Values estimated by a neural network for possibly hypothetical materials (not first-principles results)

At the ML-r²SCAN level, the scandium nickel platinum antimonide Sc2Ni3PtSb4 [P-4m2] shows a predicted band-gap energy (incl. SOC) of 0.00 eV.

At the ML-HSE level, N2O14Pb2S2Zn3 [Cmc21] shows a predicted band-gap energy (incl. SOC) of 4.87 eV.

According to ML-HSE, Cd2O5S [Pnma] has a predicted band-gap energy (incl. SOC) of 3.88 eV.

According to ML-r²SCAN, the Ba-Ag-In compound BaAg4In4 [P42/nmc] has a predicted band-gap energy (incl. SOC) of 0.00 eV.

At the ML-r²SCAN level, the palladium iridium copper boride PdIr3CuB3 [Pmmm] shows a predicted band-gap energy (incl. SOC) of 0.00 eV.

According to ML-r²SCANh, Na8Ga7AlO16 [C2/m] has a predicted band-gap energy (incl. SOC) of 4.90 eV.

According to ML-r²SCAN, CuPd3Si12 [P4/mmm] has a predicted band-gap energy (incl. SOC) of 0.00 eV.

According to ML-r²SCAN, F3HNa2O5SeTe [P21/c] has a predicted band-gap energy (incl. SOC) of 4.29 eV.